Output of a DFT surrogate for possibly hypothetical materials

Task: estimate the ML-r2SCAN result for ScLiO₂ (R-3m, #166).
Answer: electronic part of the relative permittivity (ε_el) 3.87

Q: What does ML-r2SCAN give for MgIrSc (Cmcm, #63)?
A: The electrical resistivity at 300 K is 22.4 μΩ·cm.

Task: estimate the ML-r2SCAN result for In₂Ni₃SnTe₅Pb₃ (Cmmm, #65).
Answer: shear elastic modulus 26.7 GPa

Q: What does ML-r2SCAN with HSE06 band edges give for aluminum-site titanium (TiAl) in BaAl₂P₄O₁₄ (P-1, #2) (remark: further charges may be stable)?
A: The (+1/0) CTL above the VBM is 3.81 eV.